Surrogate-model predictions for materials that may not exist (not calculations)

OAuZn4 (Cmcm) by ML-r2SCAN meta-GGA → predicted VBM–CBM gap 0.00 eV
Y4SnS2 (Cmcm), (130) surface by ML-r²SCAN+rVV10 → work function φ 3.28 eV